Surrogate-model predictions

{"formula": "diamond (C)", "case": "Cl_{C}-Li_{i}", "xc": "estimated HSE", "remark": "shallow levels aren't counted", "(+2/+3) thermodynamic transition level above the valence band edge [eV]": 0.67}
{"formula": "monoclinic ZrO2", "sg": "P21/c, No. 14", "case": "Ge_{Zr}-Li_{Zr}", "xc": "estimated HSE", "remark": "shallow levels aren't counted", "(-1/0) thermodynamic transition level above the valence band edge [eV]": 1.06}